Estimated by a model fitted to DFT

An extra, interstitial Mn atom beside La at a Hf site in monoclinic HfO2 was studied in ML-predicted HSE06 (remark: shallow levels aren't counted), where its position of the +2/+1 level above the VBM equals 2.21 eV.

Cl at a Si site paired with a Cu_i interstitial in 4H-SiC (space group P63mc) was studied in surrogate HSE06 (remark: shallow levels aren't counted), where its transition level for -1/-2 relative to the VBM equals 2.99 eV.